{"formula": "Xe(100) on top of HgCdO2(100)", "xc": "ML-r2SCAN+rVV10 with HSE06 band edges", "band offset VBM(Xe) − VBM(HgCdO2) [eV]": -1.80}
{"formula": "BeO(10-10) on top of LaN(100)", "xc": "ML-r2SCAN+rVV10 with HSE06 band edges", "band offset VBM(BeO) − VBM(LaN) [eV]": -3.72}
{"formula": "AlN(10-10) on top of YCuO2(11-20)", "xc": "ML-r2SCAN+rVV10 with HSE06 band edges", "band offset VBM(AlN) − VBM(YCuO2) [eV]": -0.47}
{"formula": "ZrCl2(0001) on top of ScAl3N4(010) [wurtzite (11-20)]", "xc": "ML-r2SCAN+rVV10 with HSE06 band edges", "band offset VBM(ZrCl2) − VBM(ScAl3N4) [eV]": 1.70}
{"formula": "Rb2SnCl6(100) on top of SrS2(112)", "xc": "ML-r2SCAN+rVV10 with HSE06 band edges", "band offset VBM(Rb2SnCl6) − VBM(SrS2) [eV]": -3.29}
{"formula": "I4/mmm La2O2Te(101) on Fm-3m SrO(100)", "xc": "ML-r2SCAN+rVV10 with HSE06 band edges", "band offset VBM(La2O2Te) − VBM(SrO) [eV]": 1.93}
{"formula": "R-3c LaAlO3(01-12) on Fddd Sc2Se3(001)", "xc": "ML-r2SCAN+rVV10 with HSE06 band edges", "band offset VBM(LaAlO3) − VBM(Sc2Se3) [eV]": -1.73}
{"formula": "F-43m ScPtSb(110) on Pm-3m BaSnO3(100)", "xc": "ML-r2SCAN+rVV10 with HSE06 band edges", "band offset VBM(ScPtSb) − VBM(BaSnO3) [eV]": 3.37}
{"formula": "trigonal Pr2O3(0001) on top of Ba3GeO(010)", "xc": "ML-r2SCAN+rVV10 with HSE06 band edges", "remark": "4f levels left out", "band offset VBM(Pr2O3) − VBM(Ba3GeO) [eV]": -4.12}
{"formula": "AlP(110) on top of tetragonal HfO2(100)", "xc": "ML-r2SCAN+rVV10 with HSE06 band edges", "band offset VBM(AlP) − VBM(HfO2) [eV]": 3.35}
{"formula": "P31c Si3N4(10-10) on C2/m MnPS3(001)", "xc": "ML-r2SCAN+rVV10 with HSE06 band edges", "band offset VBM(Si3N4) − VBM(MnPS3) [eV]": 0.60}
{"formula": "OsAs2(010) on top of FeAs2(010)", "xc": "ML-r2SCAN+rVV10 with HSE06 band edges", "band offset VBM(OsAs2) − VBM(FeAs2) [eV]": -0.07}
{"formula": "perovskite CaSnO3(010) on top of InSe(0001) [P-6m2]", "xc": "ML-r2SCAN+rVV10 with HSE06 band edges", "band offset VBM(CaSnO3) − VBM(InSe) [eV]": -1.31}
{"formula": "tetragonal ZrO2(100) on top of SnO2(110)", "xc": "ML-r2SCAN+rVV10 with HSE06 band edges", "band offset VBM(ZrO2) − VBM(SnO2) [eV]": 0.02}
{"formula": "R-3c Ga2O3(0001) on F-43m ZnS(110)", "xc": "ML-r2SCAN+rVV10 with HSE06 band edges", "band offset VBM(Ga2O3) − VBM(ZnS) [eV]": -1.63}
{"formula": "MgO(100) on top of Zr2N2S(0001)", "xc": "ML-r2SCAN+rVV10 with HSE06 band edges", "band offset VBM(MgO) − VBM(Zr2N2S) [eV]": -1.84}